Surrogate-model predictions

1. wurtzite GaN [P63mc], F_i-N_i complex: ML-estimated HSE06 binding energy for all-neutral constituents 2.4 eV
2. θ-Al2O3, Si on interstitial sites, q = +2: estimated r2SCAN energy barrier for diffusion (excluding formation) 0.91 eV
3. w-AlN, first-neighbour pair formed by an interstitial Be atom and one H atom in an interstitial position: surrogate HSE06 (remark: shallow levels aren't counted) transition level for +1/-1 relative to the VBM 4.77 eV
4. 3C-SiC, Bi at a site normally held by C and Cl at an interstitial site side by side: surrogate HSE06 pair binding energy (Bi_C(+1) + Cl_i(-1) → Bi_C–Cl_i(0)) 0.91 eV
5. anatase (TiO2), Be atom at an interstitial site next to an extra, interstitial H atom: surrogate HSE06 binding energy (positive if they attract) (between neutral defects) -0.11 eV
6. HfO2 [P21/c], Cr migration by the interstitial mechanism, monoclinic, charge +2: ML-r2SCAN migration enthalpy 2.82 eV
7. hexagonal La2O3 [P-3m1], C_O-Hf_La pair: ML-predicted HSE06 binding energy evaluated at mid-gap 0.59 eV
8. β-Ga2O3, K_i interstitial beside As in place of one Ga atom: ML-HSE06 binding energy evaluated at mid-gap -0.69 eV